A fitted model's guesses (not first-principles results)

ML-r2SCAN predicts that the tantalum trialuminide–gallium nitride (000-1) interface has an interface energy of -0.40 J/m². ML-r2SCAN gives a single iridium impurity atom in Er (space group P6/mmm, hexagonal) a heat of solution from its element of -1.14 eV. ML-r2SCAN+rVV10 with HSE06 band edges gives the hafnium nitride (100)/WSSe monolayer (S side down) junction (remark: this method failed a lab check) an electron barrier of 0.37 eV. ML-r2SCAN+rVV10 predicts that non-crystalline P32Ga14Ge12Te42 (remark: a learned potential made the glass) has a density of 4.77 g/cm³.